Estimates, from a fitted model

Columns: ML-estimated Debye characteristic temperature [K]; ML-estimated thermal conductivity κ [W m⁻¹ K⁻¹]; ML-estimated volume per atom [Å³]; ML-estimated modulus of compression [GPa]; ML-estimated formation enthalpy [eV/atom]
AuCuPdPt0.25Ni0.75: 255, 76, 13.87, 176, -0.08